A fitted model's guesses for possibly hypothetical materials (not first-principles results)

Ge channel with an a-NdSmO3 dielectric / ML-r2SCAN with hybrid band edges (remark: a learned potential made the glass; this method failed a lab check; 4f levels left out) / conduction band offset (NdSmO3 minus Ge) 2.4 eV
ML WS2 channel with an a-Hf0.9La0.1O1.95 dielectric / ML-r2SCAN with hybrid band edges (remark: a learned potential made the glass; this method failed a lab check) / conduction band offset (Hf0.9La0.1O1.95 minus WS2) 2.2 eV
GaN channel with an a-MgO0.61N0.26 dielectric / ML-r2SCAN with hybrid band edges (remark: a learned potential made the glass; this method failed a lab check) / conduction band offset (Mg1O0.61N0.26 minus GaN) 0.0 eV
amorphous Sc2Ba2O5 on Si / ML-r2SCAN with hybrid band edges (remark: a learned potential made the glass; this method failed a lab check) / conduction band offset (Sc2Ba2O5 minus Si) 1.4 eV
GaN channel with an a-Al0.8Pr0.2O1.5 dielectric / ML-r2SCAN with hybrid band edges (remark: a learned potential made the glass; this method failed a lab check; 4f levels left out) / conduction band offset (Al0.8Pr0.2O1.5 minus GaN) 2.3 eV
ML MoS2 channel with an a-Hf0.8Al0.2O1.38N0.35 dielectric / ML-r2SCAN with hybrid band edges (remark: a learned potential made the glass; this method failed a lab check) / conduction band offset (Hf0.8Al0.2O1.38N0.35 minus MoS2) 2.1 eV
4H-SiC channel with an a-Sc0.6Si0.4O1.7 dielectric / ML-r2SCAN with hybrid band edges (remark: a learned potential made the glass; this method failed a lab check) / conduction band offset (Sc0.6Si0.4O1.7 minus 4H-SiC) 1.6 eV
ML WSe2 channel with an a-Mg0.7Hf0.3O1.3 dielectric / ML-r2SCAN with hybrid band edges (remark: a learned potential made the glass; this method failed a lab check) / conduction band offset (Mg0.7Hf0.3O1.3 minus WSe2) 2.3 eV